Surrogate-model predictions

formula, method, remark, work of separation [J/m²]
Ni₃P(100) (I4̄) on a ThOSe(001) (P4/nmm) substrate, estimated r2SCAN+rVV10, this method failed a lab check: work of separation, 1.18
Bi₂Ru₂O₇(111) (Fd3̄m) on a MgAg(111) (Pm3̄m) substrate, estimated r2SCAN+rVV10, -, 2.61
SrTl(110) (Pm3̄m) on an YB₆(111) (Pm3̄m) substrate, estimated r2SCAN+rVV10, -, 1.16
Fe(110) (Im3̄m) on an InGaAs₂(100) (P4̄m2) [zincblende (110)] substrate, estimated r2SCAN+rVV10, this method failed a lab check: work of separation, 2.4
P63/mcm Ti5Si3(0001) on P6/mmm YGa2(11-20), estimated r2SCAN+rVV10, -, 2.99
BiOF(001) (P4/nmm) on a LaOCl(001) (P4/nmm) substrate, estimated r2SCAN+rVV10, -, 0.32
Ca(111) on ReB2(10−10) (rhenium diboride structure), estimated r2SCAN+rVV10, "this method has passed no lab check, and failed one on pairs that react", 2.9
P63/mmc Ti(10-11) on I41md TaAs(103), estimated r2SCAN+rVV10, -, 3.97
RuAl(110) coating on scheelite-type CaWO₄(112), estimated r2SCAN+rVV10, this method failed a lab check: a work of adhesion's change between two substrates, 0.76
BaHfN₂(001) (P4/nmm) on a CaHCl(001) (P4/nmm) substrate, estimated r2SCAN+rVV10, -, 0.33
CuGaSe₂(110) (I4̄2d) on a TlBr(110) (Pm3̄m) substrate, estimated r2SCAN+rVV10, -, 0.45
Mo₅Si₃(100) (I4/mcm) on a Lu₂Ti₂O₇(100) (Fd3̄m) substrate, estimated r2SCAN+rVV10, this method failed a lab check: work of separation, 1.45
Fm-3m HgPo(100) on P63/mmc Ru(0001), estimated r2SCAN+rVV10, -, 2.45
V₃Si(100) (Pm3̄n) on a RuTe₂(100) (Pa3̄) substrate, estimated r2SCAN+rVV10, this method failed a lab check: work of separation, 2.77
In(110) (I4/mmm) on a ZnAs(010) (Pbca) substrate, estimated r2SCAN+rVV10, this method failed a lab check: work of separation, 0.9
P63/mmc Cr2AlC(10-10) on P63/mmc Hf(0001), estimated r2SCAN+rVV10, -, 3.3